Learned estimates of DFT results for known or invented materials (not first-principles results):

## Y₂ZrS₅ in No. 62
ML-DFT-r2SCAN results
first-order pressure coefficient of the electronic gap: -15 meV/GPa

## Ca₈Au₃Si₁₂ in No. 38
ML-DFT-r2SCAN results
energy of the lowest-lying plasmon: 14.2 eV

## ScPt₆Zn₅ in No. 156
ML-DFT-r2SCAN results
ρ0 × λ: 14.1 ×10⁻¹⁶ Ω m²

## SnTeSe₄ in No. 10
ML-r2SCAN+rVV10 results
P-wave velocity VP: 3.05 km/s

## Ag₂Sr₂TeO₆ in No. 12
ML-DFT-r2SCAN results
ν: 0.353

## GaAlSe3 in P-3m1
ML-r2SCAN+rVV10 results
cohesive energy Ec: 3.77 eV atom⁻¹

## Mg₄RhCu in No. 97
ML-r2SCAN+rVV10 results
elastic modulus (E): 97 GPa

## NdFeSi₃ in No. 107
ML-DFT-r2SCAN results
elastic stiffness C13: 66 GPa

## Th₂ScC₂As in No. 194
ML-DFT-r2SCAN results
elastic stiffness C11: 209 GPa

## Rh3BeCrS7 in P63, at 300 K
ML-DFT-r2SCAN results
CV per unit volume: 2.16 MJ/(m³ K)

## Ti₇FeTa₁₆O₄₈ in No. 162
ML-DFT-PBEsol results
largest local moment: 2.82 μ_B

## Na₃SnS₄ in No. 62
ML-r2SCAN+rVV10 results
ν: 0.292

## a-Hf₀.₃₉Al₀.₂₇La₀.₂₃Y₀.₁₁O₁.₇
ML-r2SCAN+rVV10 results
remark: a learned potential made the glass
average bond distance: 2.177 angstrom

## amorphous Ca54C24N12H10 at 2.580 g/cm³
ML-r2SCAN with HSE06's shift results
remark: a learned potential made the glass; this method failed a lab check
refractive index at 633 nm: 2.476

## ZrPd₂ in No. 194
ML-DFT-r2SCAN results
product of bulk resistivity and mean free path (ρ0λ) along the optimal axis: 13.3 ×10⁻¹⁶ Ω m²

## Ba2Dy2O5 in Ima2
ML-DFT-r2SCAN results
max. polar LO freq.: 631 1/cm

## KCs₂InF₆ in No. 87
ML-DFT-r2SCAN results
electron effective mass along c: 0.54 m0

## trigonal Ta₂C(101̄0)/tetragonal LaOCl(001) junction
ML-r2SCAN+rVV10 results
interface dipole Δ: 0.60 eV

## ScTi₄N₅ in No. 87, neutral vacancy on the N sublattice (V_N)
ML-DFT-r2SCAN results
total magnetic moment difference (cell with one vacancy minus perfect cell): 0.000 μ_B

## AgAuIBr in No. 1
ML-rev-vdW-DF2 results
density ρ: 6.81 g/cm³

## Ba₈Ti₄Sc₃O₁₈ in No. 221
ML-DFT-r2SCAN results
density ρ: 5.68 g/cm³

## Fddd TiGe2(111) on P42/mnm FeF2(001)
ML-r2SCAN+rVV10 with HSE06 band edges results
remark: this method failed a lab check
p-type SBH: 1.58 eV

## Mn₆ZnFe₂F₁₈ in No. 173
ML-r2SCAN+U results
E(VB) − E(VB−1) in the spin channel of the valence-band maximum: 0.014 eV

## V₃MoBa₂ in No. 65
ML-DFT-r2SCAN results
magnon energy bandwidth: 362 meV